compound	symmetry	case	theory	remark	result
Br2 Cl4 Fr2 Mn1	I4/mmm, No. 139	-	ML-r²SCAN+U+rVV10	-	hole mass 1.9 m_e
Ge1 S3 Sn1	P2_1/c, No. 14	Sn-site In	ML-r²SCAN+rVV10 with HSE06 band edges	further charges may be stable	transition level above valence band (+1/0) 0.8 eV
Si with a Ta0.7Tm0.3O2.2 overlayer	-	-	ML-r²SCAN with hybrid band edges	a learned potential made the glass; this method failed a lab check; 4f levels left out	electron barrier 0.9 eV
Ni7 O12 Sn1	Im-3, No. 204	-	ML-r²SCAN+U	-	formation energy -1.1 eV per atom